Surrogate-model predictions

{"compound": "film of cubic PtAl(100) on bcc Nb(110)", "method": "ML-estimated r²SCAN+rVV10", "work of separation per unit area [J m⁻²]": 3.77}
{"compound": "film of hexagonal AlN(11-20) on zinc-blende BeTe(110)", "method": "ML-estimated r²SCAN+rVV10", "work of separation per unit area [J m⁻²]": 0.75}
{"compound": "film of hexagonal Mg(0001) on tetragonal Si3Ge(112) [diamond structure (110)]", "method": "ML-estimated r²SCAN+rVV10", "remark": "this method failed a lab check: work of separation", "work of separation per unit area [J m⁻²]": 1.85}
{"compound": "Cmcm YBO3(100) on I41/amd HfSiO4(101)", "method": "ML-estimated r²SCAN+rVV10", "work of separation per unit area [J m⁻²]": 2.36}
{"compound": "film of A15 Nb3Te(111) on monoclinic V2O5(001)", "method": "ML-estimated r²SCAN+rVV10", "remark": "this method failed a lab check: work of separation", "work of separation per unit area [J m⁻²]": 3.85}
{"compound": "Pm-3m TiIr3(100) on P63/mmc Ti(10-10)", "method": "ML-estimated r²SCAN+rVV10", "work of separation per unit area [J m⁻²]": 6.26}
{"compound": "film of hexagonal Pd2Si(11-21) on α-Al(111)", "method": "ML-estimated r²SCAN+rVV10", "work of separation per unit area [J m⁻²]": 2.69}
{"compound": "film of tetragonal Nb5Ge3(110) on L21 Co2FeAl(111)", "method": "ML-estimated r²SCAN+rVV10", "work of separation per unit area [J m⁻²]": 4.51}